These calculated values have been blurred a little, so none is exact

{"compound": "alpha-Al2O3", "space_group": "R-3c", "system": "C in place of one O atom next to Y on the Al site", "method": "approximate HSE06", "remark": "C_O–Y_Al(+6) may not be converged; C_O–Y_Al(+4) may not be converged; the host may rearrange around C_O–Y_Al(+4); the host may rearrange around C_O–Y_Al(+6)", "transition level for +6/+4 relative to the VBM [eV]": 1.31}
{"compound": "monoclinic HfO2", "system": "substitutional Sn on the Hf site with the Ti-on-Hf substitution as its nearest neighbour", "method": "approximate HSE06", "binding energy (positive if they attract) (Sn_Hf(0) + Ti_Hf(-1) → Sn_Hf–Ti_Hf(-1)) [eV]": 0.03}